Predictions of a model fitted to DFT for possibly hypothetical materials (not calculations).

Calculations on Ca2Sn (space group I23) with ML-DFT (r2SCAN) yield a static dielectric constant of 25.
With ML-r2SCAN and r2SCAN+rVV10, we obtain for Li2YSbS4 (space group Imma) a static dielectric constant of 71.
Calculations on K2ZnCr4Se14·2H2O (space group P-1) with ML-DFT (r2SCAN) yield a static dielectric constant of 9.
Calculations on Sr17CuSnTi6Ge2O36 (space group I4mm, tetragonal) with ML-DFT (r2SCAN) yield a static dielectric constant of 42.
With ML-r2SCAN+U and HSE06, we obtain for Sn2MoO6 (space group Cc, monoclinic) a static dielectric constant of 17.
With ML-hybrid DFT (HSE06), we obtain for sodium metaniobate (space group R-3, rhombohedral) a static dielectric constant of 13.
With ML-hybrid DFT (HSE06), we obtain for NaLiO (space group C2, monoclinic) a static dielectric constant of 8.
With ML-r2SCAN and r2SCAN+rVV10, we obtain for RbSF5 (space group Pnma, orthorhombic) a static dielectric constant of 4.9.
Calculations on Sr2Cu2NpS5 (space group C2/m, monoclinic) with ML-r2SCAN and HSE06 yield a static dielectric constant of 14.
With ML-DFT (r2SCAN), we obtain for Al2Zn2Ga2SiSnN8 (space group I222) a static dielectric constant of 10.
Calculations on strontium hydroxide bromide (space group C2/m, monoclinic) with ML-DFT (r2SCAN) yield a static dielectric constant of 7.
With ML-DFT (r2SCAN), we obtain for MgCd3Te4 (space group P-43m, cubic) a static dielectric constant of 10.
Calculations on Cs5Te3 (space group I4/m) with ML-r2SCAN and r2SCAN+rVV10 yield a static dielectric constant of 9.
With ML-r2SCAN and r2SCAN+rVV10, we obtain for Ag2InAlSe4 (space group I-4, tetragonal) a static dielectric constant of 10.
With ML-DFT (r2SCAN), we obtain for Ca7Bi15AsPt7O38 (space group Pmn21) a static dielectric constant of 27.
Calculations on ThSn2GeO8 (space group I-42m) with ML-DFT (r2SCAN) yield a static dielectric constant of 16.
Calculations on Gd2MoO5 (space group P2/m) with ML-r2SCAN0 yield a static dielectric constant of 19.
With ML-DFT (r2SCAN), we obtain for Ag5(NO4)Se (space group P4/nmm, tetragonal) a static dielectric constant of 11.
With ML-r2SCAN+rVV10, we obtain for GdS2 (space group P21/c) a static dielectric constant of 21.
With ML-r2SCAN and r2SCAN+rVV10, we obtain for Sr2CdP2 (space group Cmc2_1, orthorhombic) a static dielectric constant of 15.
Calculations on GeAsF (space group P2/c) with ML-r2SCAN and r2SCAN+rVV10 yield a static dielectric constant of 10.
Calculations on MgNi2(SbO4)2 (space group R-3) with ML-r2SCAN+U, with HSE06's ε∞ yield a static dielectric constant of 9.
Calculations on KAgBiO4 (space group P-1, triclinic) with ML-DFT (r2SCAN) yield a static dielectric constant of 11.
Calculations on CuVO3F (space group P-1, triclinic) with ML-r2SCAN and HSE06 yield a static dielectric constant of 17.
With ML-r2SCAN+U and HSE06, we obtain for MnSc2TiO6 (space group R3, rhombohedral) a static dielectric constant of 21.
With ML-DFT (r2SCAN), we obtain for Zn5Si2Ge3O15 (space group I-4, tetragonal) a static dielectric constant of 8.
With ML-r2SCAN and r2SCAN+rVV10, we obtain for HoAgS2 (space group P-42_1m, tetragonal) a static dielectric constant of 16.
Calculations on K2Rb3Mg5F15 (space group Amm2, orthorhombic) with ML-DFT (r2SCAN) yield a static dielectric constant of 7.
Calculations on Ca4SrO5 (space group I4/m, tetragonal) with ML-DFT (r2SCAN) yield a static dielectric constant of 16.
With ML-DFT (r2SCAN), we obtain for Sr2BeUO6 (space group P2_1/c, monoclinic) a static dielectric constant of 15.
Calculations on Bi2Si3O9 (space group P63/m) with ML-DFT (r2SCAN) yield a static dielectric constant of 10.
Calculations on Ruddlesden–Popper Na2La2Ti3O10 with ML-DFT (r2SCAN) yield a static dielectric constant of 119.